Approximate values from a learned model for materials that may not exist (not simulated directly):

Hf4Zn3Ga (Pmm2, orthorhombic); ML-r2SCAN; largest principal plasma frequency 5.5 eV
BaSr5Sc2Zn2Ag (P1, triclinic); ML-r2SCAN; longitudinal wave velocity 3.1 km s⁻¹
Ti14C3Se10N5 (Immm); ML-r2SCAN; binding energy per atom relative to free atoms (SOC included) 5.7 eV per atom
C14H28Sr2N4O24 (P-1); ML-r2SCAN+rVV10; E 28 GPa